{"formula": "Cs3InS3", "sg": "C2/m, monoclinic", "xc": "ML-r2SCAN+rVV10", "average electron effective mass [m0]": 0.38}